This document contains no calculations or measurements, only machine-learned estimates of what each named method would give. Some random noise has been added.

For the relaxed work of separation (impurity left on the energetically preferred surface) of Pd(111) on rutile-type OsO2(110) with 6.6e14 B atoms per square centimetre between them (remark: not checked against measurements), estimated r2SCAN yields 1.6 J/m2.
Using estimated r2SCAN, we find that the bulk-to-interface transfer energy (dopant energy at the best interface site minus that in the semiconductor) for Sn substituting for Si at the interface of Sr on SiGe(001) (remark: an idealized interface) is -1.0 eV.
Our estimated HSE06 estimate of the pair stabilization energy (energy saved by combining two neutral defects into a neutral complex) for the Y-on-La substitution next to a vacancy on the La sublattice in LaAlO3 (R-3c) is -0.3 eV.
Result for substitutional P at the interface between WB and Si(001) (remark: an idealized interface), estimated r2SCAN level, segregation energy (final minus initial energy as the dopant leaves the semiconductor interior for the best interface site): about -1.1 eV.
Checked the estimated r2SCAN impurity-modified work of separation for Ag(111) on NiGe(111) (MnP structure) with 7.4e14 atoms/cm² of C where the two meet (remark: not checked against measurements) and got about 0.7 J/m².
According to estimated HSE06, the binding energy (cost of moving the two defects far apart, all species neutral) for the 1NN complex of Na on the Sn sublattice with one B atom in place of a host Sn atom in SnO2 (P42/mnm) equals 1.92 eV.
Turning to the Cu(111)/Mo2N(001) (anti-anatase structure) boundary decorated with 0.40 ML of Cl (remark: not checked against measurements), the estimated r2SCAN relaxed adhesion energy (work per area to split the interface, minimized over which surface keeps the impurity) amounts to about 0.4 J/m².
With the estimated r2SCAN functional, the best-site segregation energy for Te at a site normally held by Si where IrGe meets Si(111) (remark: an idealized interface) works out to -1.36 eV.
Using estimated HSE06, we find that the pairwise binding energy for the nearest-neighbour configuration of an interstitial vanadium atom and the C_i defect in SiC (F-43m) (remark: all defects neutral) is about 2.00 eV.
